1. Ti5Sn3 on SiGe(110): ML-r2SCAN meta-GGA interfacial energy σ 0.01 J/m^2
2. Ta3Sn on CdZnTe2(110): ML-r2SCAN meta-GGA interfacial energy σ 1.05 J/m^2
3. Sn contact to CdZnTe₂ (001): ML-r2SCAN meta-GGA interfacial energy σ 0.37 J/m^2
4. ErAu₂ contact to Ga₂AsSb (001): ML-r2SCAN meta-GGA interfacial energy σ 0.39 J/m^2